Within ML-DFT-HSE06, SrNiSn2F8 (space group P-1) is found to have an electronic dielectric constant of 2.83.
Within ML-r2SCAN+U and HSE06, AgFe(CS3)2 (space group R-3) is found to have an electronic dielectric constant of 8.3.
Sr3Mg2O5 (space group Immm) was studied in ML-DFT-r2SCAN, where its electronic dielectric constant equals 3.46.
Within ML-HSE06, on the structure from r2SCAN+rVV10, FrPbAs (space group R3m) is found to have an optical dielectric constant ε∞ calculated with HSE06 of 9.9.
TiSnO4 (space group Pbcn) was studied in ML-DFT-HSE06, where its electronic dielectric constant equals 4.88.
Tl3InBi2S5 (space group P213) was studied in ML-DFT-r2SCAN, where its r2SCAN high-frequency relative permittivity equals 10.2.
K2SnSe3 (space group P-1) was studied in ML-DFT-r2SCAN, where its r2SCAN high-frequency relative permittivity equals 4.21.
Within ML-DFT-r2SCAN, Sr2VS4 (space group P-1) is found to have a r2SCAN high-frequency relative permittivity of 5.86.
La2Th4O11 (space group Cm) was studied in ML-DFT-r2SCAN, where its electronic dielectric constant equals 4.38.
Cs5Al3AgAsSe5O5 (space group Cmc21) was studied in ML-DFT-r2SCAN, where its electronic dielectric constant equals 3.47.
MgScCoO4 (space group P4122) was studied in ML-r2SCAN+U and HSE06, where its electronic dielectric constant equals 4.07.
Within ML-DFT-r2SCAN, Rb2PbIn2O6 (space group Imma) is found to have a r2SCAN high-frequency relative permittivity of 3.80.